Estimates, from a fitted model

Columns: ML-estimated lattice parameter [Å]; ML-estimated fusion temperature [K]; ML-estimated thermal conductivity [W/(m K)]; ML-estimated Debye θ [kelvins]; ML-estimated ΔH_f [eV atom⁻¹]
tetragonal TmSi2Cu2 (I4/mmm) = 3.94 1694 50 401 -0.57
Nd0.85Ce0.15MnSbO (P4/nmm) = 4.23 1636 3.0 252 -1.9
tetragonal YbRh2Ge2 (I4/mmm) = 4.11 1735 22 273 -0.9
Sc3Ce (Fm-3m) = 5.97 1363 9 242 -0.09
NdInNi (P-62m) = 7.5 1357 10 229 -0.51
tetragonal CeMoPO (P4/nmm) = 4.09 2027 3.7 319 -2.1
tetragonal Ba6W3Cl2O12 (P42/mbc) = 8.6 1763 1.9 243 -2.8
tetragonal Tb5Mg5Al12Fe4Si6 (P4/mmm) = 9.3 1399 3.7 442 -0.46